Output of a DFT surrogate

We ran ML-r2SCAN meta-GGA on Sc2Zn3Cr4W6 in P4/nmm and found that its formation energy is 0.02 eV/atom.
We ran ML-DFT (PBEsol) on Hf$_{2}$TiInB$_{4}$ in P$\bar{6}$m2 and found that its formation energy is -0.86 eV/atom.
When Sc$_{2}$(CN$_{2}$)$_{3}$ in C2/m is calculated with ML-r2SCAN meta-GGA, the formation energy is -0.82 eV/atom.
When Pr$_{2}$Ir$_{3}$Al in P6$_{3}$/mmc is calculated with ML-r2SCAN meta-GGA, the formation energy is -0.84 eV/atom.
When Ba$_{3}$Mn$_{2}$V$_{6}$Ni$_{8}$O$_{28}$ in C2/c is calculated with ML-r2SCAN+U, the formation energy is -2.20 eV/atom.
We ran ML-r2SCAN meta-GGA on HfGe3 in Cmmm and found that its formation energy is -0.22 eV/atom.
We ran ML-r2SCAN meta-GGA on Ra2ThAu6 in P6/mmm and found that its formation energy is -0.72 eV/atom.
We ran ML-r2SCAN meta-GGA on Hf$_{8}$C$_{5}$N$_{3}$ in R$\bar{3}$m and found that its formation energy is -1.46 eV/atom.
When Y6Ge3SeS2 in C2/m is calculated with ML-r2SCAN meta-GGA, the formation energy is -1.67 eV/atom.
We ran ML-r2SCAN+rVV10 on SnMg$_{3}$(BF$_{4}$)$_{8}$ in P1 and found that its formation energy is -3.21 eV/atom.
When GaB$_{31}$N$_{32}$ in P$\bar{4}$3m is calculated with ML-r2SCAN meta-GGA, the formation energy is -1.24 eV/atom.
We ran ML-r2SCAN+rVV10 on C$_{10}$H$_{7}$Br$_{3}$Ta$_{2}$O in P$\bar{1}$ and found that its formation energy is -0.32 eV/atom.
We ran ML-r2SCAN meta-GGA on Ta$_{2}$Te$_{4}$O$_{13}$ in P$\bar{1}$ and found that its formation energy is -1.81 eV/atom.
When Ca$_{2}$V$_{3}$O$_{9}$ in P2$_{1}$ is calculated with ML-r2SCAN+U+rVV10, the formation energy is -2.81 eV/atom.
We ran ML-r2SCAN meta-GGA on Cu$_{10}$V$_{7}$ in C2/m and found that its formation energy is 0.03 eV/atom.
We ran ML-r2SCAN+rVV10 on BaIn$_{2}$SnTe$_{4}$ in P$\bar{4}$2$_{1}$c and found that its formation energy is -0.71 eV/atom.